Estimated by a model fitted to DFT

compound	method	remark	result
film of YRh<sub>2</sub> (111) on CuAu (110)	ML-estimated r2SCAN+rVV10	-	work per unit area to separate the interface into two free surfaces 3.31 J/m^2
film of V<sub>3</sub>Sn (111) on Pd<sub>3</sub>P<sub>2</sub>S<sub>8</sub> (0001)	ML-estimated r2SCAN+rVV10	this method failed a lab check: work of separation	work per unit area to separate the interface into two free surfaces 3.11 J/m^2
film of ScAl<sub>3</sub> (110) on Tc (0001)	ML-estimated r2SCAN+rVV10	-	work per unit area to separate the interface into two free surfaces 3.68 J/m^2
film of TiTe<sub>2</sub> (0001) on Zr<sub>3</sub>AlN (021)	ML-estimated r2SCAN+rVV10	-	work per unit area to separate the interface into two free surfaces 1.64 J/m^2
Nb(110) on MoN(0001) (δ-MoN structure)	ML-estimated r2SCAN+rVV10	this method has passed no lab check, and failed one on pairs that react	reversible work per unit area to separate the interface into two free surfaces 4.98 J/m^2
Fm-3m HfN(100) on I-42d SiO2(001)	ML-estimated r2SCAN+rVV10	this method failed a lab check: work of separation	work per unit area to separate the interface into two free surfaces 2.14 J/m^2
film of HfMo<sub>2</sub> (100) on In (001)	ML-estimated r2SCAN+rVV10	-	work per unit area to separate the interface into two free surfaces 3.1 J/m^2
Fm-3m Pd(100) on I4/mmm Rb2CaH4(001)	ML-estimated r2SCAN+rVV10	this method failed a lab check: work of separation	work per unit area to separate the interface into two free surfaces 1.28 J/m^2
film of Cu (100) on MgAu (100)	ML-estimated r2SCAN+rVV10	-	work per unit area to separate the interface into two free surfaces 2.6 J/m^2
film of β-W (100) on NiSb<sub>2</sub> (110)	ML-estimated r2SCAN+rVV10	-	work per unit area to separate the interface into two free surfaces 3.75 J/m^2
film of RuB<sub>2</sub> (001) on CaAg (111)	ML-estimated r2SCAN+rVV10	-	work per unit area to separate the interface into two free surfaces 2.95 J/m^2
NbB (010) (CrB type) covered by Be (0001)	ML-estimated r2SCAN+rVV10	this method has passed no lab check, and failed one on pairs that react	reversible work per unit area to separate the interface into two free surfaces 4 J/m^2
Fm-3m Rh(100) on P42/mnm Ti2N(210)	ML-estimated r2SCAN+rVV10	-	work per unit area to separate the interface into two free surfaces 5.27 J/m^2
film of Rb<sub>2</sub>Se (110) on Cu<sub>2</sub>GeSe<sub>3</sub> (010)	ML-estimated r2SCAN+rVV10	-	work per unit area to separate the interface into two free surfaces 0.64 J/m^2
film of Ir<sub>2</sub>P (111) on Fe (111)	ML-estimated r2SCAN+rVV10	-	work per unit area to separate the interface into two free surfaces 4.9 J/m^2
film of ZnO (10-10) on BaSe (100)	ML-estimated r2SCAN+rVV10	-	work per unit area to separate the interface into two free surfaces 0.9 J/m^2
Fm-3m Au(111) on R-3m RbPrSe2(0001)	ML-estimated r2SCAN+rVV10	this method failed a lab check: work of separation	work per unit area to separate the interface into two free surfaces 0.47 J/m^2
film of Gd<sub>2</sub>BiO<sub>2</sub> (001) on VIr<sub>3</sub> (111)	ML-estimated r2SCAN+rVV10	-	work per unit area to separate the interface into two free surfaces 3.53 J/m^2
film of Ni<sub>2</sub>Si (001) on Au (110)	ML-estimated r2SCAN+rVV10	-	work per unit area to separate the interface into two free surfaces 2.89 J/m^2
film of CaAg (111) on Hf (10-11)	ML-estimated r2SCAN+rVV10	-	work per unit area to separate the interface into two free surfaces 2.24 J/m^2
Pnma BaCu2S2(101) on R-3m MgAl2Se4(0001)	ML-estimated r2SCAN+rVV10	-	work per unit area to separate the interface into two free surfaces 0.25 J/m^2
film of TbZn (111) on LaCu<sub>2</sub> (0001)	ML-estimated r2SCAN+rVV10	-	work per unit area to separate the interface into two free surfaces 2.66 J/m^2
film of Nb<sub>6</sub>C<sub>5</sub> (11-1) on tetragonal HfO<sub>2</sub> (101)	ML-estimated r2SCAN+rVV10	this method failed a lab check: work of separation	work per unit area to separate the interface into two free surfaces 2.02 J/m^2
film of LaRh<sub>2</sub> (110) on AlGaN<sub>2</sub> (100) [wurtzite (11-20)]	ML-estimated r2SCAN+rVV10	this method failed a lab check: work of separation	work per unit area to separate the interface into two free surfaces 2.15 J/m^2
film of Mo<sub>3</sub>Ge (111) on Pt<sub>6</sub>Si<sub>5</sub> (001)	ML-estimated r2SCAN+rVV10	-	work per unit area to separate the interface into two free surfaces 4.29 J/m^2
Cmmm Ta5B6(010) on P4/mmm TiAlN2(001) [rock salt (100)]	ML-estimated r2SCAN+rVV10	-	work per unit area to separate the interface into two free surfaces 3.37 J/m^2
film of HoRh (111) on AuSn (10-11)	ML-estimated r2SCAN+rVV10	-	work per unit area to separate the interface into two free surfaces 2.85 J/m^2
film of Au (111) on Ni<sub>3</sub>Si (111)	ML-estimated r2SCAN+rVV10	-	work per unit area to separate the interface into two free surfaces 2.77 J/m^2
film of HoHg (100) on BaHBr (001)	ML-estimated r2SCAN+rVV10	this method failed a lab check: work of separation	work per unit area to separate the interface into two free surfaces 0.6 J/m^2
film of cubic ZnS (100) on Sr<sub>4</sub>As<sub>2</sub>O (001)	ML-estimated r2SCAN+rVV10	-	work per unit area to separate the interface into two free surfaces 1.1 J/m^2
film of SrCl<sub>2</sub> (111) on RbPrSe<sub>2</sub> (0001)	ML-estimated r2SCAN+rVV10	-	work per unit area to separate the interface into two free surfaces 0.19 J/m^2
film of ZrH<sub>2</sub> (101) on SrHBr (001)	ML-estimated r2SCAN+rVV10	this method failed a lab check: work of separation	work per unit area to separate the interface into two free surfaces 0.27 J/m^2